Estimates from a network trained on simulations for real and hypothetical materials:

Formula & Space group & Case & Functional & Remark & Result \\
\hline
amorphous SiO$_2$–HfO$_2$ dielectric stack whose mercury oxide interlayer contains 3.6×10¹⁴ cations per square centimetre & - & - & ML-r2SCAN & a learned potential made the glass; this method failed a lab check; the HfO2 is largely crystalline & V$_t$ shift -0.66 V \\
monoclinic Li$_3$Ni$_7$As$_4$ & C2/m, monoclinic & - & ML-r2SCAN & - & ρ(300 K) 41 μΩ-cm \\
hexagonal La$_3$Tb$_4$SnAu$_4$ & P6$_3$/mmc, hexagonal & - & ML-r2SCAN & - & plasma energy 2.1 eV \\
crystalline WOsN$_2$–a-ZrO$_2$ interface & - & - & ML-r2SCAN & a learned potential made the glass; this method failed a lab check & WF_eff 4.4 eV \\
tetragonal Sr$_4$Sn$_3$O$_{10}$ & I4/mmm, tetragonal & silicon substituting for strontium & ML-HSE06 & further charges may be stable & donor level (+/0) above E$_v$ 3.2 eV \\
Mg2ZnAl3 & Cm & (010) surface & ML-r2SCAN & - & surface energy σ 0.9 J/m² \\
rhombohedral Sn$_8$ON$_{10}$ & R$\bar{3}$m, rhombohedral & - & ML-r2SCAN & - & ε$_∞$ (r2SCAN) 6.8 \\
I4/mmm In(101) on I-4 ZnAl2Se4(001), fit 2 & - & - & ML-r²SCAN+rVV10 with HSE06 band edges & this method failed a lab check & barrier height Φ$_{Bn}$ 1.6 eV \\
triclinic magnesium pyrovanadate & - & cobalt substituting for magnesium, at the defect's most favorable μ limit & ML-r²SCAN with HSE06 band edges & further charges may be stable & energy of defect formation with the Fermi level at the gap centre 0.0 eV \\
tetragonal SrCu$_4$SbP$_2$ & P4/mmm, tetragonal & - & ML-r2SCAN & - & plasma energy 4.3 eV \\
amorphous Zr$_{0.48}$Te$_{0.32}$Ge$_{0.2}$O$_2$ & - & - & ML-r²SCAN+rVV10 & a learned potential made the glass & elastic modulus (E) 76 GPa \\
tetragonal Sr$_4$Sn$_2$N & I4$_1$/amd, tetragonal & - & ML-r2SCAN & - & predicted bandgap energy 0.0 eV \\
ZnGeP$_2$(110) contacted by MgAg(110) & - & - & ML-r²SCAN+rVV10 with HSE06 band edges & this method failed a lab check & barrier height Φ$_{Bn}$ 1.1 eV \\
amorphous Al$_{0.78}$Pb$_{0.22}$O$_{1.39}$ & - & - & ML-r²SCAN+rVV10 & a learned potential made the glass & formation energy E$_f$ -2.9 eV atom⁻¹ \\
interface of Al$_{0.5625}$Ga$_{0.4375}$As$_{0.4375}$Sb$_{0.5625}$ with In$_{0.9375}$Al$_{0.0625}$As$_{0.4375}$P$_{0.5625}$, (001) orientation, at the in-plane lattice constant of AlAs$_{0.375}$Sb$_{0.625}$ & - & - & ML-HSE06 + spin-orbit coupling & this method failed a lab check & VBO (first layer relative to the second layer) 0.4 eV \\
monoclinic BTe$_2$ & C2/c, monoclinic & neutral tellurium monovacancy, under tellurium-rich conditions & ML-r2SCAN & - & formation energy E$_f$ 1.4 eV \\
TmMoO4F & C2/m & F on O's site & ML-r²SCAN with HSE06 band edges & further charges may be stable; 4f levels left out & donor level (+/0) above E$_v$ 3.9 eV \\
triclinic Li$_3$Bi$_4$O$_{12}$ & P1, triclinic & - & ML-HSE06 & - & predicted bandgap energy 1.5 eV \\
orthorhombic strontium zinc oxide & Pnma, orthorhombic & holmium substituting for strontium & ML-HSE06 & further charges may be stable; 4f levels left out & donor level (+/0) above E$_v$ 3.8 eV \\
orthorhombic La$_3$Cr$_2$S & Immm, orthorhombic & - & ML-r²SCAN+rVV10 & - & predicted bandgap energy 0.0 eV \\
4H-SiC covered by a-N$_{0.8}$Ti$_{0.2}$O$_{2.4}$ & - & - & ML-r²SCAN with hybrid band edges & a learned potential made the glass; this method failed a lab check & conduction band offset (insulator relative to the semiconductor) 1.3 eV \\
Sc6Cd3In2Bi8 & Imm2 & - & ML-r²SCAN+rVV10 & - & plasma energy 2.3 eV \\
TaRh3 on GaAs(110) & - & - & ML-r²SCAN with HSE06 band edges & this method failed a lab check & barrier height Φ$_{Bn}$ 0.6 eV \\
TbPO$_4$(110) contacted by Pd$_2$Ge(10$\bar{1}$0) & - & - & ML-r²SCAN+rVV10 with HSE06 band edges & this method failed a lab check; 4f levels left out & barrier height Φ$_{Bn}$ 3.5 eV \\